{"compound": "BaHo2Te4", "space_group": "Pnma, no. 62", "method": "ML-r2SCAN+rVV10", "shear modulus G [GPa]": 23.7}
{"compound": "HgCdBe2Se4", "space_group": "I-4, no. 82", "method": "ML-r2SCAN+rVV10", "mh* [m_e]": 0.71}
{"compound": "Hf2ZrNbSb2", "space_group": "Immm", "method": "ML-r²SCAN", "estimated band gap [eV]": 0.00}
{"compound": "NaO2", "space_group": "Immm, no. 71", "method": "ML-HSE06+D3", "estimated band gap [eV]": 2.11}